Output of a DFT surrogate for materials that may not exist (not first-principles results)

ML-r²SCAN predicts that PbKNaF6 in P4_2nm has a hole effective mass of 12.1 m₀.
ML-r2SCAN+rVV10 predicts that ScGaTe2Se in Pnma has a hole effective mass of 0.58 m₀.
ML-r²SCAN predicts that TeH20C25N2O7 in Pm has a hole effective mass of 6.7 m₀.
ML-r2SCAN+rVV10 gives SnHgCs2S4 in I-42m a hole effective mass of 1.84 m₀.
ML-r2SCAN+rVV10, without spin-orbit coupling, averaged at 300 K, over all directions predicts that C2H9N4O5P in P-1 has an avg. m_h* of 9.2 m₀.
ML-r2SCAN+U+rVV10 predicts that ZrZnBr6 in P-31c has a hole effective mass of 3.04 m₀.
ML-r2SCAN+rVV10 predicts that CsAgCdTe2 in I-4m2 has a hole effective mass of 0.66 m₀.
ML-r2SCAN+U gives ZnGeF4 in C2/c a hole effective mass of 2.32 m₀.
ML-r2SCAN+rVV10, without spin-orbit coupling, averaged at 300 K, over all directions predicts that TaNd3O7 in Cmcm has an avg. m_h* of 1.90 m₀.
ML-r2SCAN+U gives WAlLaMgO6 in Pc a hole effective mass of 7.8 m₀.
ML-r²SCAN gives Hf4Li10O13 in P-1 a hole effective mass of 3.5 m₀.
ML-r2SCAN, averaged at 300 K, over all directions predicts that La24Mn2SiOs2O44 in P2_1 has an avg. m_h* of 20.8 m₀.
ML-r²SCAN predicts that InCd2AgS4 in I-42m has a hole effective mass of 1.00 m₀.
ML-r2SCAN+U gives SnMn5O8 in P1 a hole effective mass of 4.1 m₀.
ML-r²SCAN predicts that TcMg2NaN4 in Pmn2_1 has a hole effective mass of 3.8 m₀.
ML-r2SCAN+rVV10 gives MgSmBa2N3 in P2_1 a hole effective mass of 2.13 m₀.
ML-r2SCAN+rVV10 predicts that Rb3YAs2 in Ibam has a hole effective mass of 0.95 m₀.
ML-r²SCAN gives Zn3PAs in R-3c a hole effective mass of 0.322 m₀.
ML-r2SCAN+rVV10 predicts that C15H6IF4P in P-1 has a hole effective mass of 6.4 m₀.
ML-r²SCAN predicts that Mg6Rb4K2O9 in Pmc2_1 has a hole effective mass of 6.7 m₀.
ML-r²SCAN gives Th2Ce4Ca7CN14 in P1 a hole effective mass of 2.64 m₀.
ML-r²SCAN predicts that TaUNaO6 in P2_1/c has a hole effective mass of 4.0 m₀.
ML-r²SCAN predicts that In2Sr2BaO6 in I4/mmm has a hole effective mass of 0.94 m₀.
ML-r2SCAN+rVV10 gives C30H26FeN4O4 in P-1 a hole effective mass of 26.9 m₀.
ML-r2SCAN+rVV10 gives Gd2Rb3K2CsBr12 in Fm-3m a hole effective mass of 3.6 m₀.
ML-r2SCAN+rVV10 gives AuYS4Br16N18 in P-1 a hole effective mass of 5.4 m₀.
ML-r2SCAN+rVV10 predicts that CsCaYBr6 in P-31c has a hole effective mass of 6.2 m₀.
ML-r2SCAN, averaged at 300 K, over all directions gives Bi15NdO24 in Pm an avg. m_h* of 4.1 m₀.
ML-r2SCAN+U gives Cu2Co3O8 in P-1 a hole effective mass of 2.73 m₀.
ML-r2SCAN+rVV10 gives BiSeI in Pnma a hole effective mass of 1.22 m₀.
ML-r2SCAN+rVV10 predicts that SrCO3·H2O in Cmcm has a hole effective mass of 3.9 m₀.
ML-r²SCAN gives Ca4TePtO9 in I-42d a hole effective mass of 4.5 m₀.